Learned estimates of DFT results for known or invented materials (not first-principles results):

Calculations on Zr3Ti2Bi3 [P63/mcm] with ML-r²SCAN yield a K0 of 101 GPa.
Calculations on Zn3CoAl8O16 [P-4m2] with ML-r2SCAN+U yield a K0 of 215 GPa.